Estimates from a network trained on simulations for known or invented materials (not simulated directly).

When the In0.125Al0.5625Ga0.3125N/Ga0.875Al0.125N interface on In0.125Ga0.875N(0001) is calculated with ML-HSE06 + spin-orbit coupling (remark: this method failed a lab check), the valence-band offset (In0.125Al0.5625Ga0.3125N minus Al0.125Ga0.875N) is -0.18 eV.
When the Cd0.6875Zn0.3125S/Mg0.3125Cd0.6875S interface on GaAs(001) is calculated with ML-HSE06 + spin-orbit coupling (remark: this method failed a lab check), the valence-band offset (Zn0.3125Cd0.6875S minus Cd0.6875Mg0.3125S) is 0.21 eV.
When the GaP/Al0.75In0.25P interface on GaAs(110) is calculated with ML-HSE06 + spin-orbit coupling (remark: this method failed a lab check), the valence-band offset (GaP minus In0.25Al0.75P) is 0.49 eV.
We ran ML-HSE06 + spin-orbit coupling on the Ga0.75In0.25N/ZnO interface on Cd0.1875Zn0.8125O(0001) (remark: this method failed a lab check) and found that its valence-band offset (In0.25Ga0.75N minus ZnO) is 0.13 eV.
We ran ML-HSE06 + spin-orbit coupling on In0.25Ga0.75As/AlAs0.3125P0.6875 on GaAs(001) (remark: this method failed a lab check) and found that its valence-band offset (In0.25Ga0.75As minus AlAs0.3125P0.6875) is 0.89 eV.
We ran ML-HSE06 + spin-orbit coupling on Si0.34375Ge0.625Sn0.03125/Ge0.96875Sn0.03125 on GaAs(001) (remark: this method failed a lab check) and found that its valence-band offset (Si0.34375Ge0.625Sn0.03125 minus Ge0.96875Sn0.03125) is -0.30 eV.
When Zn0.8125Mg0.1875Se/Al0.3125Ga0.6875P on GaP(001) is calculated with ML-HSE06 + spin-orbit coupling (remark: this method failed a lab check), the valence-band offset (Zn0.8125Mg0.1875Se minus Al0.3125Ga0.6875P) is -0.22 eV.
We ran ML-HSE06 + spin-orbit coupling on In0.75Ga0.25As0.9375Sb0.0625/AlSb on InP(001) (remark: this method failed a lab check) and found that its valence-band offset (In0.75Ga0.25As0.9375Sb0.0625 minus AlSb) is -0.29 eV.
We ran ML-HSE06 + spin-orbit coupling on Zn0.1875Cd0.8125Se/Zn0.375Cd0.5625Mg0.0625Se on MgSe0.25Te0.75(110) (remark: this method failed a lab check) and found that its valence-band offset (Zn0.1875Cd0.8125Se minus Zn0.375Cd0.5625Mg0.0625Se) is -0.01 eV.
When the InP/InP0.5As0.5 interface on In0.9375Ga0.0625P(110) is calculated with ML-HSE06 + spin-orbit coupling (remark: this method failed a lab check), the valence-band offset (InP minus InAs0.5P0.5) is -0.36 eV.
We ran ML-HSE06 + spin-orbit coupling on In0.8125Al0.125Ga0.0625As/In0.1875Ga0.8125Sb on InP(110) (remark: this method failed a lab check) and found that its valence-band offset (In0.8125Al0.125Ga0.0625As minus In0.1875Ga0.8125Sb) is -0.92 eV.
When the GaAs/Ga0.75Al0.25P interface on Al0.5Ga0.5As(001) is calculated with ML-HSE06 + spin-orbit coupling (remark: this method failed a lab check), the valence-band offset (GaAs minus Al0.25Ga0.75P) is 0.43 eV.